Learned estimates of DFT results for possibly hypothetical materials

Crystal & Symmetry & Functional & Remark & Result \\
\hline
film of Pnna BiTaO$_{4}$(110) on Cmcm CsCuO(010), fit 3 & - & ML-r2SCAN+rVV10 with HSE06 band edges & - & valence-band offset (BiTaO$_{4}$ minus CsCuO) -2.87 eV \\
monoclinic Y$_{2}$ZnInAl intermetallic & P2$_{1}$/m & ML-r2SCAN meta-GGA & - & formation energy -0.50 eV/atom \\
β-Al0.25In0.25Ga1.5O3/β-Al1.5In0.5O3 on β-Ga2O3(001) & - & an ML model of a dielectric-dependent hybrid + spin-orbit coupling & this method failed a lab check & valence-band offset (β-Al$_{0.25}$In$_{0.25}$Ga$_{1.5}$O$_{3}$ minus β-Al$_{1.5}$In$_{0.5}$O$_{3}$) 0.29 eV \\
a-Al–Si–Ti–O–N (15.9 at.% Al, 14.1 at.% Si, 7 at.% Ti, 56.7 at.% O and 6.3 at.% N) & - & an ML model of a learned potential & - & ρ$_{mass}$ 2.82 g/cm^3 \\